Surrogate-model predictions for real and hypothetical materials.

GeS2Zn (Pbcn), temperature: 300 by ML-r2SCAN => direction-averaged phonon thermal conductivity of the isotopically pure crystal at 300 K from the Boltzmann transport equation with r2SCAN 4.9 W/m·K
PbAlS(BS3) (Pnma), at 300 K by ML-r2SCAN => κL (isotopically pure) 1.66 W/m·K
sodalite-type Al6Ca4O13, temperature: 300 by ML-r2SCAN => direction-averaged phonon thermal conductivity of the isotopically pure crystal at 300 K from the Boltzmann transport equation with r2SCAN 7.0 W/m·K
K3BN2 (C2/c), at 300 K by ML-r²SCAN+rVV10 => κL (isotopically pure) 1.52 W/m·K
Ge2MnO14Y6 (Pmn21), 300 K by ML-r2SCAN => κL (isotopically pure) 2.80 W/m·K
Sb4Se5S (P21/m), at 300 K by ML-r²SCAN+rVV10 => κL (isotopically pure) 0.92 W/m·K
Cs3Sb3O8 (P-3m1), at 300 K by ML-r2SCAN => κL (isotopically pure) 1.77 W/m·K
IrO5Sr2 (Pnma), 300 K by ML-r2SCAN => κL (isotopically pure) 2.41 W/m·K
OPPrZn (R-3m), 300 K by ML-r2SCAN => κL (isotopically pure) 10.0 W/m·K
K4P2Zn (R-3m) by ML-r²SCAN+rVV10 => direction-averaged phonon thermal conductivity of the isotopically pure crystal at 300 K from the Boltzmann transport equation with r2SCAN 1.73 W/m·K
La4N2S3 (Pca21), 300 K by ML-r²SCAN+rVV10 => κL (isotopically pure) 3.04 W/m·K
Mg6Be3CrTe9S (Cmc21), at 300 K by ML-r²SCAN+rVV10 => κL (isotopically pure) 4.1 W/m·K